Estimates for ideal, clean interfaces

| Crystal | Functional | Remark | Work of separation [J/m²] |
|---|---|---|---|
| Pm$\bar{3}$m nickel monoaluminide (110)/P6/mmm NdGa$_2$(0001) | ML-r2SCAN+rVV10 | - | 2.7 |
| I4/mcm copper dialuminide (101)/Cmcm zirconium disilicide (021) | ML-r2SCAN+rVV10 | - | 2.3 |
| I41/amd WB(112) on P63/mmc AuSn(10-11) | ML-r2SCAN+rVV10 | - | 2 |
| Cmcm titanium disilicide (010)/Cmcm indium phosphate (010) | ML-r2SCAN+rVV10 | this method failed a lab check: work of separation | 2 |
| P6/mmm YGa$_2$(10$\bar{1}$1)/R$\bar{3}$m NaRhO$_2$(0001) | ML-r2SCAN+rVV10 | this method failed a lab check: work of separation | 0.8 |
| Fm$\bar{3}$m hafnium nitride (100)/I4$_1$md niobium phosphide (101) | ML-r2SCAN+rVV10 | - | 2.8 |
| I4$_1$/amd tin(100)/Imm2 SrSi$_6$N$_8$(110) | ML-r2SCAN+rVV10 | this method failed a lab check: work of separation | 1.5 |
| Fm-3m Co(111) on Pm-3m MgPd(111) | ML-r2SCAN+rVV10 | - | 2.8 |
| R3c BiAlO3(11-20) on Pm-3m LaAlO3(110) | ML-r2SCAN+rVV10 | - | 3.7 |
| P6$_3$/mmc thulium(0001)/R$\bar{3}$c gallium oxide (0001) | ML-r2SCAN+rVV10 | this method failed a lab check: work of separation | 3.2 |
| P6/mmm yttrium disilicide (10$\bar{1}$1)/Pm$\bar{3}$m SrMg(111) | ML-r2SCAN+rVV10 | - | 1.6 |
| interface between silver(001) and nickel disilicide (110) (fluorite type) | ML-r2SCAN+rVV10 | this method has passed no lab check, and failed one on pairs that react | 2 |
| Ibam silicon disulfide (010)/I4mm PZT 50/50 (100) [perovskite (110)] | ML-r2SCAN+rVV10 | - | 0.3 |
| R-3c Ga2O3(01-12) on Pnma Sr2Si(001) | ML-r2SCAN+rVV10 | - | 1.8 |
| R$\bar{3}$m B$_{13}$C$_2$(01$\bar{1}$5)/Fm$\bar{3}$m calcium selenide (100) | ML-r2SCAN+rVV10 | this method failed a lab check: work of separation | 0.7 |
| R32 Ni3Se2(10-11) on F-43m InP(110) | ML-r2SCAN+rVV10 | this method failed a lab check: work of separation | 0.8 |
| Cmcm YGe(001) on Fm-3m TbAs(100) | ML-r2SCAN+rVV10 | - | 1.3 |
| interface between nickel(001) and Mo-terminated molybdenum diboride (0001) (rhombohedral molybdenum diboride type) | ML-r2SCAN+rVV10 | this method has passed no lab check, and failed one on pairs that react | 5.1 |
| Pm$\bar{3}$m ScPd$_3$(110)/Pm$\bar{3}$m ThRh$_3$(100) | ML-r2SCAN+rVV10 | - | 4.2 |
| I4$_1$/amd dimolybdenum nitride (001)/Fm$\bar{3}$m rubidium oxide (100) | ML-r2SCAN+rVV10 | this method failed a lab check: work of separation | 0.4 |
| Pm-3m MgAu(110) on Fd-3m LuIr2(111) | ML-r2SCAN+rVV10 | - | 2.9 |
| I41/amd Mo2N(001) on I4/m Nb4N5(100) | ML-r2SCAN+rVV10 | - | 2.4 |
| Fm$\bar{3}$m nickel oxide (100)/F$\bar{4}$3m HoNiSb(110) | ML-r2SCAN+rVV10 | - | 1.3 |
| Pm$\bar{3}$m LaMg(110)/Fm$\bar{3}$m Co$_2$FeSi(110) | ML-r2SCAN+rVV10 | - | 3 |
| R$\bar{3}$m NaInS$_2$(10$\bar{1}$4)/F$\bar{4}$3m ScAuSn(110) | ML-r2SCAN+rVV10 | - | 1 |
| interface between Al$_3$Sc(111) and V-terminated SrVO$_3$(001) (cubic perovskite type) | ML-r2SCAN+rVV10 | this method has passed no lab check, and failed one on pairs that react | 1.9 |
| P4$_2$/mnm molybdenum dioxide (100)/P2$_1$/c Pd$_7$Se$_2$(001) | ML-r2SCAN+rVV10 | - | 0.9 |
| I4/mcm ditantalum silicide (112)/P6$_3$/mmc MgMoN$_2$(0001) | ML-r2SCAN+rVV10 | this method failed a lab check: work of separation | 3.2 |
| P$\bar{4}$3m copper tantalum selenide (100)/Pbca palladium disulfide (001) | ML-r2SCAN+rVV10 | - | 0.6 |
| interface between tin(100) and Ti-terminated titanium aluminum carbide 312 (0001) (312 MAX type) | ML-r2SCAN+rVV10 | this method has passed no lab check, and failed one on pairs that react | 3.3 |
| interface between gallium(010) and strontium oxide (001) (rock salt type) | ML-r2SCAN+rVV10 | this method failed a lab check: a work of adhesion's change between two substrates | 0.8 |
| Cu(001) on YTaO4(010) (M′-fergusonite structure) | ML-r2SCAN+rVV10 | this method failed a lab check: a work of adhesion's change between two substrates | 0.9 |